Estimates, from a fitted model

# ML-estimated c-axis lattice constant [nm]; ML-estimated bulk modulus K [GPa]; ML-estimated Young's modulus [GPa]
Na6HgS4 (No. 186) | 0.67, 31.2, 39
Sn0.92Ga0.08Ir (No. 194) | 0.82, 168, 180
Na3H12Se2BrO14 (R3c) | 1.08, 26.3, 29
AgMgCrF6 (P42/mnm) | 0.82, 75, 79
Li2MnH9 (No. 189) | 0.57, 24.8, 51
Mo0.27Nb0.73S2 (No. 194) | 1.60, 59, 90
Ba5Y8Zn4O21 (I4/m) | 0.80, 125, 160
Li0.08Ag0.92GaSe2 (No. 122) | 1.13, 51, 47
LaAg4As3 (P4/nmm) | 0.78, 77, 80
Ca2AlFeSbO3 (No. 129) | 1.46, 94, 130
CsMg4Sb3 (No. 123) | 0.99, 22.9, 34
Hf0.09Zr0.91Se2 (P-3m1) | 0.69, 36.0, 57
Mo1.25S3.75As4 (No. 87) | 0.77, 23.3, 44
CsTlBr4 (No. 88) | 1.55, 10.3, 11
LaTlSe2 (No. 166) | 2.40, 35.9, 51
Eu3As2O8 (R-3c) | 1.10, 104, 120
W0.45Mo0.55C (No. 187) | 0.425, 385, 611
K2Ba2Si2O7 (No. 162) | 0.98, 61, 74
Cd0.25Be0.75Ga2Se4 (No. 121) | 1.21, 52, 70
Sr3Gd3TmO9 (No. 185) | 1.38, 116, 150
Se0.95Te0.05 (No. 166) | 0.99, 16.5, 28
TeFePd2Sb2 (No. 122) | 0.80, 87, 90
BaPdFeAs2 (No. 139) | 1.27, 61, 90
ScIr6Ge6 (P6/mmm) | 0.65, 206, 240